Formula & Functional & Remark & Formation energy [eV/atom] \\
\hline
amorphous As22Ge8S12Te50Se8 & ML-r2SCAN+D3 & a learned potential made the glass & 0.04 \\